Ba2SnTe4 in P21/m was studied in ML-r²SCAN+rVV10, where its formation energy per atom equals -1.29 eV/atom. the Zn0.4375Mg0.5625S0.6875Te0.3125/Al0.9375Ga0.0625As0.8125P0.1875 interface grown on GaAs(001) was studied in ML-HSE06 with spin–orbit coupling (remark: this method failed a lab check), where its valence band offset (Zn0.4375Mg0.5625S0.6875Te0.3125 relative to Al0.9375Ga0.0625As0.8125P0.1875) equals -0.29 eV. RbNaPbF6 in P-31c was studied in ML-HSE06, where its predicted electronic band gap equals 5.86 eV. Ni3In2S2 shandite was studied in ML-PBEsol with spin–orbit coupling, where its intrinsic resistivity at 300 K equals 31.5 micro-ohm cm.